According to ML-HSE, orthorhombic Bi1 Cu3 Eu2 O7 in Pmmm has an estimated band gap of 0.00 eV.
At the ML-HSE level, monoclinic Ru1 Sn2 Te2 in P2<sub>1</sub> shows an estimated band gap of 0.80 eV.
At the ML-HSE level, monoclinic ordered Mg<sub>0.5</sub>Zn<sub>0.5</sub>BeTe<sub>2</sub> in P2<sub>1</sub> shows an estimated band gap of 2.94 eV.
At the ML-HSE level, orthorhombic As1 Cd1 I1 Zn1 in Pmma shows an estimated band gap of 2.06 eV.